At the ML-r2SCAN level, Al<sub>4</sub>LaNi<sub>10</sub>Ru<sub>2</sub>Si<sub>3</sub> [P2<sub>1</sub>/m] shows a reflectance (650 nm) of 56.9 %.

According to ML-r2SCAN, a (010) slab of BiLa<sub>4</sub>Ni<sub>2</sub> [Cmcm] has a tensile surface stress averaged over directions of 0.39 N/m.

At the ML-r2SCAN level, FPdSn2Cu [I4mm] shows an absorption of a small sphere in water (400 to 700 nm) of 17.1 μm²/μm³.

At the ML-r2SCAN level, Co<sub>7</sub>SiW<sub>4</sub> [R-3m] shows a wavelength (dip in reflectance) of 506 nm.

At the ML-r2SCAN level, a (100) slab of caesium [Im-3m] shows a tensile surface stress averaged over directions of 0.07 N/m.

According to ML-r2SCAN+rVV10, CdMg<sub>3</sub>Se<sub>4</sub> [Pmn2<sub>1</sub>] (at 300 K) has a heat capacity weighted anharmonic linewidth percent of frequency of 0.92.

At the ML-r2SCAN level, AlSn<sub>2</sub>Ti<sub>3</sub> [P4/mmm] shows an interband ε2 (2 eV) of 17.4.

At the ML-r2SCAN+rVV10 level, HgSeSn [P2<sub>1</sub>/m] shows an elastic constant (C66) of 11.0 GPa.